Surrogate-model predictions (not calculations)

Formula & Space group & Case & Method & Remark & Result \\
\hline
O15Sn2Ta10W2 & I41/amd & - & ML-r²SCAN & - & estimated bandgap 0.00 eV \\
Cd24Cl23I14Sb7Zn7 & P-1 & - & ML-r²SCAN+rVV10 & - & electron effective mass m* 0.40 m0 \\
ScGaSi2Ag2S8 & I-4 & - & ML-r²SCAN & - & ε_inf 5.44 \\
YBiSe3 & P21/m & at 300 K & ML-r²SCAN+rVV10 & - & isotopically pure lattice thermal conductivity 2.07 W m⁻¹ K⁻¹ \\
Ga2S3 & Cc & - & ML-GW (G0W0@r²SCAN) & - & estimated bandgap 3.46 eV \\
BaBeGeO4 & P-1 & - & ML-r²SCAN, quasi-harmonic to first order & - & direction-averaged linear expansion coefficient αL(300 K) computed with the r2SCAN functional 8.6 10⁻⁶/K \\
RuSi & P213 & substitutional Ge impurity at the Si site (Ge_Si) & ML-HSE & further charges may be stable & acceptor level (0/−1) above Ev 0.72 eV \\
GeSb2Te4(0001) with a BiF3(010) overlayer & - & - & ML-r²SCAN+rVV10 with HSE06 band edges & - & band offset VBM(film) − VBM(substrate) -4.50 eV \\
As4MgSn2Zn & I212121 & H interstitial defect (H_i) & an ML model of the study of a defect (r²SCAN, against HSE06's band edges) & further charges may be stable & defect formation energy at mid-gap under the most favorable growth conditions 1.30 eV \\
Hf6N10ScTi & P-1 & - & ML-r²SCAN & - & enthalpy of formation -1.89 eV per atom \\
Ge6MoSc2 & C222 & (130) surface plane & ML-r²SCAN & - & vacuum work function 4.09 eV \\
BeN4Si2Zn & I-4 & substitutional Ni impurity at the Zn site (Ni_Zn) & ML-HSE & further charges may be stable & acceptor level (0/−1) above Ev 3.55 eV \\